Rough figures, taken from calculations and perturbed at random.

Within the approximate HSE approximation, the binding energy (positive if they attract) (between neutral defects) for the H-Zn pair (H_i–Zn_Al) in wurtzite aluminum nitride (P6_3mc, #186) takes the value about 4.5 eV.
Density functional theory with approximate r²SCAN+rVV10 with HSE06 band edges puts the valence offset (film less substrate) for the monoclinic LaTaO4(001)/orthorhombic OsAs2(010) interface at -2.62 eV.
System: Sb_i diffusion in diamond-cubic germanium (+1 charge state); functional: approximate HSE; migration barrier (in all three dimensions): 1.1 eV.
The short answer is that the approximate r²SCAN solute-vacancy binding energy (positive if they attract) for vacancy-assisted diffusion of substitutional Pt on Al sites in fcc aluminum is about 0.2 eV.
For reference, the approximate HSE binding energy (positive if they attract) (between neutral defects) for the In-As pair (In_Ge–As_Ge) in germanium-I is about 1.5 eV.
Approximate r²SCAN+rVV10 puts the unrelaxed work of separation for the Al(111)/single-layer TiS3 junction (remark: the sheet didn't stay whole) at about 1.5 J/m².
The approximate r²SCAN functional places the top of the highest hop in which the guest moves for vacancy-assisted diffusion of substitutional Pd on Ti sites in rock-salt titanium monocarbide (remark: The search reached its limit of time before it had tried every likely hop, so a lower path is likelier than usual; The C atoms round a vacancy of Ti can bond to each other in many ways, of which a search meets only some) at about 4.93 eV.
Density functional theory with approximate r²SCAN+rVV10 with HSE06 band edges puts the valence offset (film less substrate) for the orthorhombic Cs2Se3(010)/orthorhombic Sb2S3(100) interface at about 0.64 eV.
The approximate HSE functional places the migration barrier (within the (0 0 1) plane) for Mo_i diffusion in tetragonal stannous oxide (+2 charge state, unpaired electrons: 2) (remark: The search reached its limit of time before it had tried every likely hop, so a lower path is likelier than usual) at 1.3 eV.
The approximate HSE prediction for the binding energy (positive if they attract) (between neutral defects) of the Ga-Cl pair (Ga_Si–Cl_C) in 4H-silicon carbide is 3.5 eV.
If approximate HSE is used for N on O's site next to Si on La's site in hexagonal La2O3 (P-3m1), the resulting binding energy (positive if they attract) (N_O(-1) + Si_La(-1) → N_O–Si_La(-2)) is 0.3 eV.
